Properties predicted by machine learning

We ran ML-r2SCAN+rVV10 with HSE06 band edges on Fm-3m RbCl(110) on Fm-3m PbTe(100) and found that its VBM of RbCl relative to PbTe is -3.20 eV.
We ran ML-r2SCAN+rVV10 with HSE06 band edges on P2/c GdTaO4(001) on Fd-3m La2Zr2O7(110) (remark: 4f levels left out) and found that its VBM of GdTaO₄ relative to La₂Zr₂O₇ is -0.50 eV.
We ran ML-r2SCAN+rVV10 with HSE06 band edges on P21/m ZrSe3(101) on R-3c LaAlO3(01-12) and found that its VBM of ZrSe₃ relative to LaAlO₃ is 1.78 eV.
We ran ML-r2SCAN+rVV10 with HSE06 band edges on F-43m CdTe(110) on P-4m2 Si3Ge(112) [diamond structure (110)] and found that its VBM of CdTe relative to Si₃Ge is -0.73 eV.
We ran ML-r2SCAN+rVV10 with HSE06 band edges on the SiC(110) [F4̄3m]/Dy₂O₃(110) interface (remark: 4f levels left out) and found that its VBM of SiC relative to Dy₂O₃ is 1.99 eV.
We ran ML-r2SCAN+rVV10 with HSE06 band edges on the NaInS₂(101̄4)/SiO₂(001) [I4̄2d] interface and found that its VBM of NaInS₂ relative to SiO₂ is 2.66 eV.
We ran ML-r2SCAN+rVV10 with HSE06 band edges on the Zr₃GeO₈(001)/CaS(100) interface and found that its VBM of Zr₃GeO₈ relative to CaS is -2.55 eV.
We ran ML-r2SCAN+rVV10 with HSE06 band edges on the cubic CdSe(110)/TlAgTe(100) interface and found that its VBM of CdSe relative to TlAgTe is -1.01 eV.
When R-3m LaSb5O12(10-11) on P63/mmc MoTe2(0001) is calculated with ML-r2SCAN+rVV10 with HSE06 band edges, the VBM of LaSb₅O₁₂ relative to MoTe₂ is -1.97 eV.
When P63mc GaN(11-20) on Fm-3m Tl2PtCl6(100) is calculated with ML-r2SCAN+rVV10 with HSE06 band edges, the VBM of GaN relative to Tl₂PtCl₆ is 0.95 eV.
When the TiS₂(0001)/RuS₂(100) interface is calculated with ML-r2SCAN+rVV10 with HSE06 band edges, the VBM of TiS₂ relative to RuS₂ is 0.80 eV.
We ran ML-r2SCAN+rVV10 with HSE06 band edges on the MgAl₂O₄(100)/DyCl₃(001) interface (remark: 4f levels left out) and found that its VBM of MgAl₂O₄ relative to DyCl₃ is -0.81 eV.
We ran ML-r2SCAN+rVV10 with HSE06 band edges on P21/m HfSe3(001) on Fd-3m Sb(110), fit 3 and found that its VBM of HfSe₃ relative to Sb is -0.67 eV.
When the AgAlSe₂(101)/RbI(110) interface is calculated with ML-r2SCAN+rVV10 with HSE06 band edges, the VBM of AgAlSe₂ relative to RbI is 1.00 eV.
When the Bi₂O₂Se(103)/SrN₂O₆(111) interface is calculated with ML-r2SCAN+rVV10 with HSE06 band edges, the VBM of Bi₂O₂Se relative to SrN₂O₆ is 3.96 eV.
When the t-ZrO₂(001)/Gd₃NbO₇(010) interface is calculated with ML-r2SCAN+rVV10 with HSE06 band edges (remark: 4f levels left out), the VBM of ZrO₂ relative to Gd₃NbO₇ is -1.84 eV.
When the BaMg₂Sb₂(101̄1)/MgGeP₂(101) interface is calculated with ML-r2SCAN+rVV10 with HSE06 band edges, the VBM of BaMg₂Sb₂ relative to MgGeP₂ is 0.72 eV.
We ran ML-r2SCAN+rVV10 with HSE06 band edges on the Ta₂O₅(110)/AgAlS₂(101) interface and found that its VBM of Ta₂O₅ relative to AgAlS₂ is -2.38 eV.
We ran ML-r2SCAN+rVV10 with HSE06 band edges on F-43m AlAs(110) on R-3m B(11-20), fit 2 and found that its VBM of AlAs relative to B is -1.19 eV.
When the Sn₂S₃(001)/MgGeAs₂(001) interface is calculated with ML-r2SCAN+rVV10 with HSE06 band edges, the VBM of Sn₂S₃ relative to MgGeAs₂ is -0.16 eV.
When the ε-GaSe(0001)/Rb₂Se(111) interface is calculated with ML-r2SCAN+rVV10 with HSE06 band edges, the VBM of GaSe relative to Rb₂Se is -1.09 eV.
When the RbDyS₂(0001)/rhombohedral LaAlO₃(0001) interface is calculated with ML-r2SCAN+rVV10 with HSE06 band edges (remark: 4f levels left out), the VBM of RbDyS₂ relative to LaAlO₃ is 3.63 eV.
When the PbSe(110)/Lu₂Sn₂O₇(110) interface is calculated with ML-r2SCAN+rVV10 with HSE06 band edges, the VBM of PbSe relative to Lu₂Sn₂O₇ is 2.85 eV.
When the BaTe(100)/AlF₃(011̄2) interface is calculated with ML-r2SCAN+rVV10 with HSE06 band edges, the VBM of BaTe relative to AlF₃ is 6.87 eV.
When F-43m GaSb(110) on I-4 ZnGa2Te4(001), fit 2 is calculated with ML-r2SCAN+rVV10 with HSE06 band edges, the VBM of GaSb relative to ZnGa₂Te₄ is 0.68 eV.
When the PdSe(100)/SrCl₂(111) interface is calculated with ML-r2SCAN+rVV10 with HSE06 band edges, the VBM of PdSe relative to SrCl₂ is 2.40 eV.
We ran ML-r2SCAN+rVV10 with HSE06 band edges on F-43m BeTe(110) on P-4m2 InGaAs2(100) [zincblende (110)] and found that its VBM of BeTe relative to InGaAs₂ is -0.40 eV.
When F-43m HfPdSn(110) on Cmce Ba2PdF6(100) is calculated with ML-r2SCAN+rVV10 with HSE06 band edges, the VBM of HfPdSn relative to Ba₂PdF₆ is 2.84 eV.
When the Mg₃Sb₂(011̄1)/HfS₂(0001) interface is calculated with ML-r2SCAN+rVV10 with HSE06 band edges, the VBM of Mg₃Sb₂ relative to HfS₂ is 1.75 eV.
We ran ML-r2SCAN+rVV10 with HSE06 band edges on the KH(100)/Bi₂Te₂Se(0001) interface and found that its VBM of KH relative to Bi₂Te₂Se is 0.27 eV.
We ran ML-r2SCAN+rVV10 with HSE06 band edges on the CdTe(110)/Bi₁₂SiO₂₀(100) interface and found that its VBM of CdTe relative to Bi₁₂SiO₂₀ is 1.53 eV.
We ran ML-r2SCAN+rVV10 with HSE06 band edges on the AgAlS₂(101)/In₆S₇(101) interface, lattice match 2 and found that its VBM of AgAlS₂ relative to In₆S₇ is -1.07 eV.